# Neural-network predictions for possibly hypothetical materials

We ran ML-HSE on BiCd2O2(VO4) (space group Cmc21) and found that its electronic dielectric constant is 4.18.
We ran ML-r²SCAN on the amorphous SiO₂/TaNb interface (remark: a learned potential made the glass) and found that its unrelaxed W_sep is 2.51 J/m^2.